Rough figures, taken from calculations and perturbed at random.

For the binding energy (positive if they attract) (In_Hf(-1) + Ti_Hf(0) → In_Hf–Ti_Hf(-1)) for In on Hf's site next to Ti on Hf's site in monoclinic HfO2 (P21/c), the approximate HSE06 value is about 0.1 eV.
For C migration by the vacancy mechanism in AlN (P63mc, wurtzite, on N's site, paired with a vacancy of N, charge +2), the top of the highest hop in which the guest moves at the approximate r²SCAN level of theory is 2.35 eV.
If approximate r²SCAN+rVV10 with HSE06 band edges is used for orthorhombic Rb2S3(110) on α-CaF2(111), the resulting conduction offset (film less substrate) is -1.5 eV.
As for TaIr3/Si(100) (remark: this method failed its lab check), the hole barrier with approximate r²SCAN with HSE06 band edges comes out at about 0.94 eV.
For a system consisting of the interface of BiAl0.5Lu0.5O3 with KTa0.5Nb0.5O3 on a (001) SrTiO3 substrate (remark: this method failed a lab check: barrier for electrons), the approximate dielectric-dependent hybrid + spin-orbit coupling electron barrier from the first layer into the second is -0.29 eV.
The entry for O in Ir at 800 K records the approximate r²SCAN free energy of segregation to grain boundaries as about -1.48 eV.
The predicted binding energy (positive if they attract) (Zn_Ga(-1) + H_i(+1) → Zn_Ga–H_i(0)) for the zinc-hydrogen pair (Zn_Ga–H_i) in InGaZnO4 (#10, ordered alloy), using approximate r²SCAN, is about 0.59 eV.
Property: electron barrier; system: the cubic YPd3(100)/trigonal AgScSe2(0001) interface (remark: this method failed a lab check: a barrier's change between two metals on one substrate); approximate r²SCAN+rVV10 with HSE06 band edges value: about 1.04 eV.
Next is hydrogen hopping between interstitial positions in tetragonal SnO (+1 charge state), where approximate r²SCAN puts the upper bound on the migration barrier (in all three dimensions) at about 0.61 eV.
Note on Ni3Sn4/InP(100) (remark: this method failed its lab check): electron barrier with approximate r²SCAN with HSE06 band edges is about -0.13 eV.
Turning to MnB/4H-SiC(0001) (remark: this method failed its lab check), the approximate r²SCAN with HSE06 band edges hole barrier amounts to about 2.3 eV.
For reference, the approximate HSE06 binding energy (positive if they attract) (Fermi level at the valence band's top) for the sulfur-carbon pair (S_C–C_i) in 4H-SiC (#186) (remark: S_C–C_i(+3) is lower with its parts further apart; the host may rearrange around S_C–C_i(+3)) is -2.30 eV.
We consider Sb for Si in the film (site 8, with 8 Ti and 1 Si as neighbours) at a contact of amorphous Ti0.62Si0.38 on Si, sample 2, for which the approximate r²SCAN (VASP, relaxed, spin orbit: False) segregation energy from the bulk is -0.34 eV.
Applied to Li in an interfacial interstitial site of the Si0.5Ge0.5/Si(111) heterostructure (0.65×10¹⁴/cm²) (remark: the alloy is an ordered stand-in), approximate r²SCAN gives the segregation energy (from the interior of Si) as about 0.0 eV.
For reference, the approximate HSE06 + spin-orbit coupling electron barrier from the first layer into the second for Hg0.3125Cd0.6875Se/ZnTe on CdSe0.875Te0.125(001) is 1.7 eV.
The approximate r²SCAN number for the migration barrier (in all three dimensions) of potassium hopping between interstitial positions in CdTe (+1 charge state) is about 0.97 eV.
Approximate HSE06 binding energy (positive if they attract) (between neutral defects) for the lanthanum-silicon pair (LaZr–SiHf) in HfZrO4 (#7, ordered alloy): 0.29 eV.
The approximate HSE06 prediction for the binding energy (positive if they attract) (between neutral defects) of the magnesium-magnesium pair (MgB–MgB) in hexagonal BN (remark: Mg_B–Mg_B can rearrange into a lower defect) is 2.85 eV.
